These calculated values have been blurred a little, so none is exact

{"compound": "HfZrO4", "space_group": "Pc", "system": "Al on Zr's site, an ordered alloy", "method": "approximate HSE", "remark": "the host may rearrange around Al_Zr(+1)", "E(0/+) - E_VBM [eV]": 0.2}
{"compound": "monoclinic zirconium dioxide", "system": "Ta–Mg complex (Ta_Zr–Mg_Zr)", "method": "approximate HSE", "E(2−/−) - E_VBM [eV]": 5.46}
{"compound": "4H-silicon carbide", "system": "Si–Sc complex (Si_C–Sc_Si)", "method": "approximate HSE", "remark": "Sc_Si–Si_C(+4) may not be converged", "E(3+/4+) - E_VBM [eV]": -0.34}
{"compound": "baddeleyite-type hafnia", "system": "Sr–Ca complex (Sr_Hf–Ca_Hf)", "method": "approximate HSE", "remark": "the host may rearrange around Ca_Hf–Sr_Hf(-2)", "E(4−/2−) - E_VBM [eV]": 2.23}
{"compound": "wurtzite aluminum nitride", "system": "vacancy–Y complex (V_N–Y_Al)", "method": "approximate HSE", "E(2−/−) - E_VBM [eV]": 4.57}
{"compound": "2H-MoS2", "space_group": "P63/mmc", "system": "Mo vacancy", "method": "approximate HSE", "remark": "v_Mo(-3) may not be converged", "E(3−/2−) - E_VBM [eV]": 1.43}